Estimates for ideal, clean interfaces

Pt (100) grown on ZrTe (10-11); ML-estimated r²SCAN+rVV10; interface separation energy 4.13 J m-2
Pm-3m ScPd3(110) on Fd-3m La2Zr2O7(110); ML-estimated r²SCAN+rVV10 (remark: this method failed a lab check: work of separation); interface separation energy 1.42 J m-2
Ce (111) in contact with MoN (10−11) (δ-MoN structure); ML-estimated r²SCAN+rVV10 (remark: this method has passed no lab check, and failed one on pairs that react); work of interfacial separation per unit area 3.45 J m-2
Pm-3m YbHg(110) on Cmcm TaB(010); ML-estimated r²SCAN+rVV10; interface separation energy 2.86 J m-2
P-3m1 BaMg2P2(0001) on I-42d SiO2(110); ML-estimated r²SCAN+rVV10; interface separation energy 1.91 J m-2
tetragonal YSi2 (001) grown on VRh3 (100); ML-estimated r²SCAN+rVV10; interface separation energy 5.7 J m-2
P63/mmc V2GaC(0001) on Fm-3m YH2(111); ML-estimated r²SCAN+rVV10; interface separation energy 2.62 J m-2
I4mm Pb2ZrTiO6(100) [perovskite (110)] on P4/nmm TmOI(001); ML-estimated r²SCAN+rVV10; interface separation energy 0.32 J m-2